A machine-learned model estimated all of the following values to approximate the stated functional; they are not calculations or measurements. Some random noise has been added.

For an extra Sc atom between lattice sites at an interface site in the La/Si(110) stack (remark: an idealized interface), the segregation energy (final minus initial energy as the dopant leaves the semiconductor interior for the best interface site) at the ML-estimated r²SCAN level of theory is about -2.3 eV.
Next is substitutional Be at an interface site in the Mo/Ge(001) stack (remark: an idealized interface), where ML-estimated r²SCAN puts the interfacial dopant segregation energy at -0.7 eV.
The value we adopt for the ML-estimated r²SCAN interface segregation energy (referenced to the dopant inside the semiconductor, negative if the best interface site attracts it) of the Ta interstitial at the buried interface of Er-covered Si(001) (remark: an idealized interface) is -1.88 eV.
With ML-estimated r²SCAN, the minimum segregation energy (interface minus semiconductor interior, at the most favourable site) for Ga at a site normally held by Si at the boundary between Si(111) and a film of Ca (remark: an idealized interface) is about -0.7 eV.
The ML-estimated r²SCAN result for the dopant segregation energy of a single Au interstitial at the Au/Si(001) interface (remark: an idealized interface) is -1.9 eV.
With the ML-estimated r²SCAN functional, the interfacial segregation energy (energy at the preferred interface site, taking the semiconductor interior as zero) for B at an interstitial site placed at the Mg2La (relaxed from COD 2206344)-on-Si(111) interface (remark: an idealized interface) works out to -4.0 eV.
As for the Ta interstitial located at the Si(110)/Ta2B boundary (remark: an idealized interface), the segregation energy (negative when the best interface site is more stable than a site inside the semiconductor) with ML-estimated r²SCAN comes out at about -2.64 eV.
Going by ML-estimated r²SCAN, the dopant segregation energy (best interface site relative to the semiconductor interior, negative if the interface is preferred) for an extra H atom between lattice sites located at the Ge(110)/Ru boundary (remark: an idealized interface) should be -1.31 eV.
The dopant segregation energy (best interface site relative to the semiconductor interior, negative if the interface is preferred) for Se on a host lattice site at the K/SiGe(110) interface (remark: an idealized interface), according to ML-estimated r²SCAN, is -3.26 eV.
Checked the ML-estimated r²SCAN minimum segregation energy (interface minus semiconductor interior, at the most favourable site) for the Li_i defect at the Si(001) face beneath a layer of HfGe2 (remark: an idealized interface) and got -0.6 eV.
According to ML-estimated r²SCAN, the energy of segregation (dopant at the optimal interface site minus dopant in the semiconductor) for an interstitial Li atom where Ti2AlN (MAX phase) meets Si(110) (remark: an idealized interface) equals -0.71 eV.
What does ML-estimated r²SCAN give for the segregation energy of Ga occupying one Ge site at the interface of CaGe on Ge(110) (remark: an idealized interface)? 0.3 eV.
Entry for an interstitial Ti atom at the plane of contact between Hf (hcp) and Si(110) (remark: an idealized interface): ML-estimated r²SCAN bulk-to-interface segregation energy = about -2.4 eV.
